compound & space group & functional & distance to the next conduction band of its spin [eV] \\
\hline
NaFeUO₆ & P2₁/c & ML-r²SCAN+U & 0.01 \\
YCeO₂S & P3m1 & ML-DFT-r2SCAN & 0.13 \\
Rb₄Na₂CrInF₁₂ & Cm & ML-r²SCAN+U & 0.23 \\
CsCuZrSeS₂ & Cmcm & ML-r²SCAN+rVV10 & 0.04 \\
CsAgIrCl₆ & P312 & ML-r²SCAN+U+rVV10 & 2.43 \\
KNi₂W₂O₁₀H₃ & C2/m & ML-r²SCAN+U & 0.01 \\
Zn₂GdCu₂NbO₈ & I4/mcm & ML-DFT-r2SCAN & 0.04 \\
NiMnF₄ & P2/m & ML-r²SCAN+U+rVV10 & 0.22 \\
ScMn₄O₈ & C2/m & ML-r²SCAN+U & 0.34 \\
SrV₂CdAs₈O₂₄ & C2/c & ML-r²SCAN+U & 0.00 \\
AlIrSe₆ & P1̄ & ML-DFT-r2SCAN & 0.19 \\
MgMnSbF₆ & Cm & ML-r²SCAN+U & 0.46 \\
Co₃U₂O₈ & Pnnm & ML-r²SCAN+U & 0.01 \\
NaSr₂CrF₈ & P2₁/c & ML-r²SCAN+U & 0.01 \\
Sr₂NdCu₂CoO₇ & Ima2 & ML-DFT-r2SCAN & 0.01 \\
K₉NaU₃GaWCl₂₄ & P2₁ & ML-r²SCAN+U & 0.00 \\
SrCe₃Ti₄O₁₂ & Pm & ML-r²SCAN+U & 0.04 \\
Ca₂CoF₆ & I4/mmm & ML-r²SCAN+U & 0.85 \\
InCrTeO₆ & P3̄1c & ML-r²SCAN+U & 1.26 \\
La₃NpAs₂N₈ & P3̄m1 & ML-DFT-r2SCAN & 0.07 \\
Ca3Ce2LaN6 & C2/m & ML-DFT-r2SCAN & 0.01 \\
K₄Mn₃Cl₁₀ & I4/mmm & ML-r²SCAN+U+rVV10 & 0.01 \\
Cu₂S₃O₆ & P1̄ & ML-r²SCAN+rVV10 & 0.08 \\
RbCoOS & C2/m & ML-r²SCAN+rVV10 & 0.08 \\
CsCrP₂O₇ & P2₁/c & ML-r²SCAN+U & 0.00 \\
Y₆Cr₇Pd₂F₄₀ & Cc & ML-r²SCAN+U+rVV10 & 0.02 \\
ScMo₃O₇(OH) & P6₃mc & ML-r²SCAN+U & 0.00 \\
KSr₂OsS₅ & Immm & ML-DFT-r2SCAN & 0.06 \\
Rb₆Np₃Br₁₂Cl₄F₂ & Pc & ML-r²SCAN+rVV10 & 0.01 \\
TcTeMoO₈ & Cm & ML-DFT-r2SCAN & 0.09 \\
CaZnMo₄O₁₂ & P4₂/mnm & ML-DFT-r2SCAN & 0.02 \\
C17H13CuN3O6 & C2 & ML-r²SCAN+rVV10 & 0.32 \\